# Output of a DFT surrogate for known or invented materials (not first-principles results)

tetragonal Sr2CaY2Fe2F2As2N6S (I4/mmm), (001) surface plane; ML-r²SCAN; surface energy σ 0.53 J m⁻²
hexagonal Sr3La2Y4HfIn6O23 (P63cm), (21-30) surface plane; ML-r²SCAN; surface energy σ 1.11 J m⁻²
tetragonal V2Tc2Si (I4/mmm), (411) surface plane; ML-r²SCAN; surface energy σ 2.94 J m⁻²
cubic scandium nitride (Fm-3m), (331) surface plane; ML-r²SCAN; surface energy σ 2.37 J m⁻²
tetragonal Cs2In2SiO6 (I4/mcm), (100) surface plane; ML-r²SCAN+rVV10; surface energy σ 0.66 J m⁻²
Rb8Zr6Tl12Sn9Se40 (Cmce), (221) surface; ML-r²SCAN; surface energy σ 0.24 J m⁻²
CdCrB4 (Pbam), (021) surface; ML-PBEsol; surface energy σ 2.18 J m⁻²
tetragonal ordered BaMg2Ge0.5Si1.5 (P-4m2), (110) surface plane; ML-r²SCAN; surface energy σ 0.72 J m⁻²
hexagonal NaTlTe2 (P-6m2), (10-11) surface plane; ML-r²SCAN+rVV10; surface energy σ 0.32 J m⁻²
monoclinic Ba2AlCrF10 (Pm), (101) surface plane; ML-r²SCAN; surface energy σ 0.52 J m⁻²
tetragonal RbCuSe2 (P4/nmm), (112) surface plane; ML-r²SCAN+rVV10; surface energy σ 0.35 J m⁻²
tetragonal mercury gallium selenide (I-4), (100) surface plane; ML-r²SCAN+rVV10; surface energy σ 0.56 J m⁻²
cubic Y7ScS12 (P4332), (110) surface plane; ML-r²SCAN; surface energy σ 0.76 J m⁻²
tetragonal Ti3Co4Cu (P4/mmm), (113) surface plane; ML-r²SCAN; surface energy σ 2.57 J m⁻²
hexagonal Co2Rh (P63/mmc), (0001) surface plane; ML-r²SCAN; surface energy σ 2.17 J m⁻²
tetragonal VTc2 (I4/mmm), (116) surface plane; ML-r²SCAN; surface energy σ 3.19 J m⁻²
trigonal YMn2C2 (P-3m1), (0001) surface plane; ML-r²SCAN; surface energy σ 1.86 J m⁻²
cubic Ag3Ge5P6 (I-43m), (100) surface plane; ML-r²SCAN; surface energy σ 0.97 J m⁻²
Rh4Ga3Cl (P4/mmm), (113) surface; ML-r²SCAN; surface energy σ 0.93 J m⁻²
cubic YCd3 (Pm-3m), (211) surface plane; ML-r²SCAN; surface energy σ 1.00 J m⁻²
RhInSn (Fmmm), (100) surface; ML-r²SCAN; surface energy σ 0.88 J m⁻²
orthorhombic BaPtGa2 (Cmcm), (110) surface plane; ML-r²SCAN; surface energy σ 0.75 J m⁻²
Nd5As2O10Cl (C2/m), (40-1) surface; ML-r²SCAN; surface energy σ 0.71 J m⁻²
orthorhombic TaTiB (Cmcm), (151) surface plane; ML-r²SCAN+rVV10; surface energy σ 3.26 J m⁻²